Estimates, from a fitted model

ML-estimated bandgap [eV]:
Rb2Al2GeTe6 (Cc, no. 9): 1.34
Cr2Fe3Se3O12: 2.11
Si0.92Te0.99Se0.01: 1.09
Ba2AsSb0.4Al0.6Se5: 1.63
SrHgZrSe4: 1.86
Bi0.46Sb1.54Te3: 0.17
SrPdSe2: 0.82
GaAs0.98N0.02 (F-43m, no. 216): 1.26
FeSb2Se: 0.32
FeAgOS0.94Se0.06: 1.07
SrCu2WO6: 2.23
ScTl0.8Cu0.2Te2 (R-3m, no. 166): 0.61
FeSi4As4: 0.91
KNdGeTe4: 1.11
Ba4CrAgSe6: 1.40
Ga0.41In1.59Se3: 1.97
Ag3Bi6IS10: 0.84
Rb2TaBiTeO8: 2.86
Ba0.75Sr0.25CuTeF: 2.32
Cd1.15Fe1.7Sn0.1455Ti0.0045O4: 2.09
Cd0.68Fe0.32Se: 1.59
SrV4Ag2S12 (P4/nbm, no. 125): 0.69
VGe4NO5: 2.17
Sr2HfTe2S2: 1.11